Estimates, from a fitted model

For each compound: ML-estimated formation enthalpy [eV atom⁻¹]; ML-estimated Debye temperature Θ_D [K]
LiBrO₃ -0.74 322
Mn3CdN -0.26 383
Br₄Pb -0.56 102
HoCo₄Cd -0.18 295
As₃V₅ -0.56 405
AgGa₅Te₈ -0.42 196
Ba₀.₇Co₀.₃O -2.4 285
BaFe0.97Ga0.03O2.62 -2.4 373
YNi₃B₉ -0.42 768
RbPF₆ (rubidium hexafluorophosphate) -3.0 202
AsCl₅ (arsenic(V) chloride) -0.59 149
ScIr₃ -0.62 324
SrNb₃Fe₃RuO₁₅ -2.4 487
LuOF (lutetium oxide fluoride) -4.2 380
SrSO₃ (strontium sulphite) -2.4 355
monoclinic Yb₅Ni₂ [C2/c] -0.23 154
Cs₂NaLaF₆ -3.6 241
Ag₃As (trisilver arsenide) 0.03 195
Ni₅Si -0.32 453
Ag₂FeCrS₄ -0.50 220
CaZn(CO₃)₂ -2.1 513
Sr₄Mn₂Ga₂C₄O₁₇ -2.4 400
SrCe₀.₈₉Bi₀.₁₁O₂.₉₇₅ -3.4 386
Rb₃TaSe₄ -1.3 127
KBrO₂F₂ -1.1 211
SiSnSe₃ -0.50 178
Mn₃Ni -0.14 426
GdRh₈As₃ -0.58 288
Mn3Cl [R-3c] -0.52 325
Tm₂Se₃O₆ -2.2 282
Gd₃Ni₄ -0.38 225
Al₀.₀₄Ga₀.₉₆PO₅.₅H₄ -1.7 428